Estimates, from a fitted model

# ML-estimated volume per atom [Å³ per atom]
Ti4Gd2Sr6O17: 13.31
AlSe2: 25.7
LuSrClO2: 17.85
Ca2HgO2Cl2: 18.51
TlTe3: 32.9
Lu3Ge3Ru2: 18.74
TlErBaS3: 27.3
Cd0.7Sr0.3F2: 14.26
ZnBiC3O3: 16.44
Sn5Ta6Dy3: 21.5
CoLiK2C6N6 (#14): 16.69
LiH16B6O8 (#14): 8.57
ZnGd7O12 (#148): 14.71
Co3NaGe6: 15.64
CsTe3Cl9: 30.7
SmHMoO5: 12.72